Surrogate-model predictions

{"formula": "V3B4(001)/Rb2P3(001)", "xc": "surrogate r²SCAN+rVV10", "remark": "this method failed a lab check: work of separation", "interfacial work of separation [J m-2]": 0.36}
{"formula": "F-43m CdTe(110) on R-3m CdCN2(11-20)", "xc": "surrogate r²SCAN+rVV10", "interfacial work of separation [J m-2]": 0.44}